Approximate values from a learned model for possibly hypothetical materials:

FeTeSe (space group P2_12_12_1), interchange of one Te atom and one Se atom, charge: 0
functional: ML-r²SCAN+rVV10
defect formation energy E_form of a closely spaced antisite pair: 0.18 eV

Sr2CaB6O12 (space group R-3), interchange of one Sr atom and one Ca atom, charge: 0
functional: ML-r²SCAN
defect formation energy E_form of a closely spaced antisite pair: 0.35 eV

V2AlN (space group P6_3/mmc), interchange of one Al atom and one V atom, charge: 0
functional: ML-r²SCAN
defect formation energy E_form of a closely spaced antisite pair: 2.10 eV

ZrGa3 (space group I4/mmm), interchange of one Ga atom and one Zr atom, charge: 0
functional: ML-r²SCAN
defect formation energy E_form of a closely spaced antisite pair: 2.64 eV

Na5H29I2O24 (space group P2), interchange of one H atom and one Na atom, charge: 0
functional: ML-r²SCAN
defect formation energy E_form of a closely spaced antisite pair: 0.91 eV

strontium pyroniobate (space group Cmc2_1), interchange of one Sr atom and one Nb atom, charge: 0
functional: ML-r²SCAN
defect formation energy E_form of a closely spaced antisite pair: 3.46 eV

CaGe2S5 (space group P-1), interchange of one Ca atom and one Ge atom, charge: 0
functional: ML-r²SCAN
defect formation energy E_form of a closely spaced antisite pair: 2.51 eV

Rb2PbHgO4 (space group C2), interchange of one Pb atom and one Rb atom, charge: 0
functional: ML-r²SCAN
defect formation energy E_form of a closely spaced antisite pair: 1.66 eV

copper diselenite (space group C2/c), interchange of one Cu atom and one O atom, charge: 0
functional: ML-r²SCAN+rVV10
defect formation energy E_form of a closely spaced antisite pair: 3.68 eV

Mg6Ir2Hf (space group P-3m1), Ir and Hf on each other's sites, charge: 0
functional: ML-r²SCAN
defect formation energy E_form of a closely spaced antisite pair: 2.21 eV

MgCdZn2S4 (space group I-42m), interchange of one Cd atom and one Zn atom, charge: 0
functional: ML-r²SCAN+rVV10
defect formation energy E_form of a closely spaced antisite pair: -0.05 eV

NiPd3As2 (space group Ibam), interchange of one As atom and one Pd atom, charge: 0
functional: ML-r²SCAN
defect formation energy E_form of a closely spaced antisite pair: 2.18 eV

chromium nitride (space group P6_3mc), interchange of one Cr atom and one N atom, charge: 0
functional: ML-r²SCAN
defect formation energy E_form of a closely spaced antisite pair: 11.00 eV

Nb6ZnC3Sb2 (space group Cmcm), interchange of one Sb atom and one Nb atom, charge: 0
functional: ML-r²SCAN
defect formation energy E_form of a closely spaced antisite pair: 4.65 eV

Y2Al4O9 (space group Pbam), interchange of one Al atom and one Y atom, charge: 0
functional: ML-r²SCAN
defect formation energy E_form of a closely spaced antisite pair: 2.97 eV

copper germanium telluride (space group Imm2), interchange of one Cu atom and one Ge atom, charge: 0
functional: ML-r²SCAN
defect formation energy E_form of a closely spaced antisite pair: 0.93 eV